the β-Ga₀.₅Al₁.₅O₃/β-Ga₁.₇₅In₀.₂₅O₃ heterojunction, coherently strained to (010)-oriented β-Al₀.₂₅Ga₁.₇₅O₃ was studied in an ML model of a dielectric-dependent hybrid + SOC (remark: this method failed a lab check), where its valence band step from the second layer to the first layer equals -0.10 eV.